Read every value below as a machine-learned estimate of what the stated method would give, not as a calculation or measurement. Some random noise has been added.

The value we adopt for the ML-predicted r²SCAN bulk-to-interface segregation energy of Li at an interstitial site at the buried interface of PdGe (MnP type)-covered Si(100) (remark: an idealized interface) is about -0.9 eV.
The value we adopt for the ML-predicted r²SCAN segregation energy (minimum dopant energy over interface sites minus its energy within the semiconductor) of an interstitial Sc atom at the interface of Si(110) with an overlayer of Sr5Ge3 (remark: an idealized interface) is -2.1 eV.
For Au2Ga on Si(110) with a single Al interstitial at the interface (remark: an idealized interface), the interfacial segregation energy expected from ML-predicted r²SCAN is -3.0 eV.
In the case of a single Ni interstitial at the Si(110) face beneath a layer of Sr5Ge3 (remark: an idealized interface), the bulk-to-interface transfer energy (dopant energy at the best interface site minus that in the semiconductor) from ML-predicted r²SCAN is -1.3 eV.
The short answer is that the ML-predicted r²SCAN best-site segregation energy (interface minus semiconductor interior) for TiNi on SiGe(110) with interstitial Cr at the interface (remark: an idealized interface) is about -2.56 eV.
With exchange and correlation described by ML-predicted r²SCAN, the segregation energy (minimum dopant energy over interface sites minus its energy within the semiconductor) for N at a site normally held by Si at the Nb2O5/Si(100) interface (remark: an idealized interface; a learned potential made the glass) is about -2.6 eV.
The value we adopt for the ML-predicted r²SCAN segregation energy of a substitutional P atom at the interface of Ni3Ge (Cu3Au type) on Si(100) (remark: an idealized interface) is about -0.8 eV.
Density functional theory with ML-predicted r²SCAN puts the segregation energy for the Ga_Ge substitutional defect at the buried interface of ZrGe (FeB type)-covered Ge(110) (remark: an idealized interface) at -0.5 eV.
According to ML-predicted r²SCAN, the best-site segregation energy (interface minus semiconductor interior) for the Si_Ge substitutional defect located at the Ge(100)/Sc3Si5 boundary (remark: an idealized interface) equals 0.4 eV.
Applied to the S-on-Ge substitution placed at the Ni2P (relaxed from COD 1537576)-on-Ge(111) interface (remark: an idealized interface), ML-predicted r²SCAN gives the segregation energy (minimum dopant energy over interface sites minus its energy within the semiconductor) as -2.2 eV.
With exchange and correlation described by ML-predicted r²SCAN, the segregation energy (dopant energy at the best interface site minus that inside the semiconductor) for substitutional Sb on the Si site placed at the SnO2-on-Si(100) interface (remark: an idealized interface; a learned potential made the glass) is -0.7 eV.
For the Ir/Si(111) interface with the As_Si substitutional defect (remark: an idealized interface), we find the ML-predicted r²SCAN solute segregation energy (energy with the dopant at its preferred interface site less that with it in the semiconductor) to be -0.7 eV.
For Eu on Ge(100) with W at an interstitial site at the interface (remark: an idealized interface), the interface segregation energy expected from ML-predicted r²SCAN is -4.3 eV.
